Learned estimates of DFT results for possibly hypothetical materials (not first-principles results).

crystal & symmetry & functional & photon energy at which the direct absorption coefficient reaches 10 μm⁻¹ [eV] \\
\hline
K$_3$Sc(BiO$_3$)$_2$ & P2$_1$/c & ML-r2SCAN shifted to the HSE06 gap & 4.17 \\
Sn2ScF8 & C2/m & ML-r2SCAN shifted to the HSE06 gap & 3.46 \\